Estimated by a model fitted to DFT

We ran ML-hybrid DFT (HSE06) on Be substituting for Al neighboring Zn substituting for Al in zinc-blende AlAs and found that its binding energy (positive if they attract) (between neutral defects) is -0.37 eV. When F substituting for O neighboring the Li interstitial in alpha-SnO [P4/nmm] is calculated with ML-estimated hybrid DFT (HSE06), the binding energy (positive if they attract) (Fermi level at the valence band's top) is -0.18 eV. When Cr hopping between interstitial positions in α-quartz GeO2 [P3121] (net charge 0) is calculated with ML-estimated DFT (r2SCAN), the migration barrier is 0.82 eV. When Bi hopping between interstitial positions in θ-Al2O3 [C2/m] (triply positive) is calculated with ML-predicted hybrid DFT (HSE06), the migration barrier is 1.61 eV. When Y substituting for Si neighboring the O vacancy in alpha-quartz SiO2 is calculated with estimated hybrid DFT (HSE06) (remark: shallow levels aren't counted), the transition level above valence band (+1/-1) is 4.46 eV. We ran ML-estimated DFT (r2SCAN) on W migration by the interstitial mechanism in ZnTe [F-43m] (zinc-blende, charge +1) and found that its migration barrier is 1.06 eV. We ran ML-hybrid DFT (HSE06) on Ga substituting for O neighboring the O vacancy in Si2N2O [Cmc21] (remark: shallow levels aren't counted) and found that its transition level above valence band (+1/0) is 2.36 eV. We ran ML-hybrid DFT (HSE06) on In substituting for Hf neighboring an O self-interstitial in baddeleyite-type HfO2 and found that its binding energy (positive if they attract) (In_Hf(-1) + O_i(+1) → In_Hf–O_i(0)) is 0.57 eV. We ran ML-predicted hybrid DFT (HSE06) on Na substituting for Si neighboring the H interstitial in zinc-blende Si0.5Ge0.5 (long-range-ordered alloy) and found that its binding energy (positive if they attract) (Fermi level at mid-gap) is 1.3 eV. We ran estimated DFT (r2SCAN) on migration of the I_O–V_O pair in bixbyite Y2O3 [Ia-3] (singly negative) and found that its migration barrier is 3.21 eV. We ran surrogate DFT (r2SCAN) on migration of the F_C–V_C pair in 3C-SiC [F-43m] (singly negative) and found that its migration barrier is 4.03 eV. We ran ML-predicted hybrid DFT (HSE06) on Lu on Ga's site next to Zn on Ga's site in wurtzite GaN [P63mc] and found that its binding energy (positive if they attract) (Lu_Ga(0) + Zn_Ga(0) → Lu_Ga–Zn_Ga(0)) is 0.11 eV.